# Properties predicted by machine learning for materials that may not exist

When orthorhombic NaCoF₄ in #65 is calculated with ML-r2SCAN+U, the Θ_CW is -121 K.